Estimates from a network trained on simulations for known or invented materials (not calculations):

We ran ML-r²SCAN on Ba2Tm2InRh4Au in P3121 and found that its interband ε2 (0.75 eV) is 40.
When Y2ScAl9 in P4/mmm is calculated with ML-r²SCAN, the elastic constant (C13) is 41 GPa.
We ran ML-r²SCAN on Zr₆Zn₈Ga₁₆Ag₂Pd in Immm, orthorhombic and found that its absorption of a small sphere in water (700 to 1350 nm) is 3.8 μm²/μm³.
When BiMoF₆ in Cm, monoclinic is calculated with ML-r2SCAN+U, the distance to the next conduction band of its spin is 0.4 eV.